Estimated by a model fitted to DFT

ML-HSE06 run on Sc2O3, Ca on the Sc site paired with a Sc vacancy with charge -4, bixbyite finished: migration barrier = 2.54 eV
ML-estimated HSE06 run on zinc-blende GaAs, Be_Ga-Ta_Ga complex (remark: shallow levels aren't counted) finished: +1/0 ionization level above the VBM = 0.85 eV
ML-predicted HSE06 run on wurtzite BeO, S(O) diffusing via V(O) in the 0 charge state finished: rate-limiting migration barrier = 5.08 eV
ML-estimated HSE06 run on diamond cubic Si (Fd-3m), B_Si-Ga_Si complex finished: binding energy (positive if they attract) (Fermi level at mid-gap) = -0.45 eV
ML-predicted HSE06 run on tetragonal SrTiO3 (I4/mcm), substitutional lanthanum on the strontium sublattice next to a carbon interstitial (remark: shallow levels aren't counted) finished: transition level below conduction band (+3/+2) = 1.05 eV
surrogate HSE06 run on bulk 2H-MoS2, P at a site normally held by S paired with substitutional Na on the Mo site at nearest-neighbour distance (remark: shallow levels aren't counted) finished: E_C − ε(-2/-3) = 0.03 eV
estimated HSE06 run on wurtzite GaN, single Mn atom replacing Ga with the Se-on-N substitution as its nearest neighbour (remark: shallow levels aren't counted) finished: ε(+1/0) above the valence band maximum = 1.29 eV
surrogate HSE06 run on α-Al2O3, nearest-neighbour pair of P substituting for Al and an interstitial Co atom (remark: shallow levels aren't counted) finished: transition level above valence band (+4/+3) = 2.46 eV
ML-predicted HSE06 run on 4H-SiC (P63mc), interstitial K atom adjacent to substitutional F on the C site (remark: shallow levels aren't counted) finished: ε(+4/+3) measured down from the conduction band edge = 2.78 eV
ML-estimated HSE06 run on monoclinic ZrO2, 1NN complex of one P atom in place of a host Zr atom with substitutional Ba on the Zr site finished: binding energy (positive if they attract) (between neutral defects) = 4.09 eV
ML-HSE06 run on diamond, single F interstitial with Mg on the C sublattice as its nearest neighbour finished: defect-pair binding energy for Mg_C(+1) + F_i(-1) + h⁺ → Mg_C–F_i(+1) = 3.48 eV
ML-predicted HSE06 run on β-Ga2O3, Ge occupying one Ga site directly beside Ga at an interstitial site finished: complex binding energy, Ge_Ga(+1) + Ga_i(+1) + 2 e⁻ → Ge_Ga–Ga_i(0) = 0.22 eV